ML-r2SCAN+U shifted to the HSE06 gap predicts that SbP2O7 in P21/c has a direct absorption onset at α = 1 μm⁻¹ of 4.72 eV.
ML-r2SCAN+rVV10 predicts that C28H16Cu2F8Y2O10 in P-1, No. 2 has an energy separation to the next conduction band of the same spin of 0.08 eV.
ML-r2SCAN+rVV10 gives WO2I2 in Pmc21 an atomisation energy per atom including spin-orbit effects of 4.60 eV per atom.
ML-r²SCAN predicts that CuMg4La2Ge3 in P4mm, No. 99 has an unsigned degree of spin polarisation at EF of 7.0 %.
ML-r2SCAN shifted to the HSE06 gap predicts that LaLiS2 in P21/c, No. 14 has an optical anisotropy Δn (589 nm) of 0.043.
ML-r²SCAN predicts that Sc2PtGa7 in P-4m2 has an ε2^inter(0.5 eV) of 60.
ML-r2SCAN+rVV10 gives Y3InS2 in Immm a V/N of 23.9 Å³/atom.
ML-r2SCAN+U predicts that Zn2(SO4)3 in R-3 (at 300 K) has a κL of 1.21 W/m-K.
ML-r2SCAN+rVV10 gives hexagonal K3Sb(10-10)/orthorhombic Mg2SiO4(101) a dipole potential step across the interface of -0.18 eV.
ML-r2SCAN+rVV10 with HSE06 band edges gives C40 TaGe2(0001) on a rhombohedral InF3(10-14) substrate, fit 2 (remark: this method failed a lab check) an EF − Ev at the interface of 5.36 eV.
ML-r²SCAN gives V3Sc2Rh in P4/mmm an elastic tensor component C66 of 49.9 GPa.
ML-r²SCAN gives Ga4In2BeBaS11 in Pm, No. 6 a θD of 285 K.
ML-r²SCAN predicts that Bi2CuAs2O7 in R32, No. 155 has a highest transverse thin-film piezoelectric coefficient e31,f of 0.79 C/m2.
ML-r²SCAN gives Ni6CrZr in P4/mmm, No. 123 a density of states at the Fermi level of 0.78 per eV per atom.
ML-r²SCAN gives Ca2Zn16Ni in P-3m1 an ε2^inter(1 eV) of 50.9.
ML-r2SCAN with HSE06 band edges predicts that the PdPb2/O-terminated diamond(001) interface (remark: this method failed a lab check) has an EF − Ev at the interface of 2.03 eV.
ML-r2SCAN+rVV10 gives H14C10SeSBr2Cl2 in P-1, No. 2 a density of states effective mass of holes of 7.0 m0.
ML-r²SCAN predicts that ZrNiAs2 in P4/nmm has a reflectivity at the dip of 49.8 %.
ML-r²SCAN predicts that Ca4Si8Ni9Ir3 in P6/mmm, No. 191 has an A^U of 0.109.
ML-r²SCAN gives Rh4N2In2C in P4/mmm, No. 123 a hydrostatic bulk modulus of 211 GPa.
ML-r2SCAN+SOC gives Ba3Ga3As5 in R-3c a valence-band spin splitting Δv of 0.00 meV.
ML-r²SCAN gives Rh4ZnCr3 in I4/mmm, No. 139 a speed of sound (transverse waves) of 3.13 km/s.
ML-r²SCAN gives Ga3PtSc in P4/nmm, No. 129 a density of 8.54 g cm⁻³.
ML-r²SCAN gives TiGe2N4 in P4122, No. 91 an average longitudinal optical (LO) phonon energy of 81.0 meV.
ML-HSE06 gives Ga2MnTeSe6 in C2/c, No. 15 an estimated spin-orbit-corrected direct band-gap energy of 0.69 eV.
ML-r²SCAN gives OsTi7Hf24O64 in Cm, No. 8 a density of 8.94 g cm⁻³.
ML-r²SCAN predicts that Au8RhPd4Sr in I4mm, No. 107 has a ρλ along the most favorable axis of 16.2 ×10⁻¹⁶ Ω m².
ML-r²SCAN predicts that Ge2S in P-3m1, No. 164 has a θD of 301 K.
ML-r²SCAN predicts that Hf2ZrCaSb2 in I4mm, No. 107 has an abs. cross section per particle volume (small sphere in water, 400–700 nm) of 15.8 μm²/μm³.
ML-r²SCAN predicts that CrTa4C2P in P-6m2, No. 187 has an abs. cross section per particle volume (small sphere in water, 400–700 nm) of 12.8 μm²/μm³.
ML-r2SCAN+U+rVV10 gives CaRe2N4H12O8 in P-1, No. 2 a ΘCW of -6 K.
ML-r2SCAN+rVV10 predicts that VMn2S4 in Pnma, No. 62 has an average sound velocity of 3.12 km/s.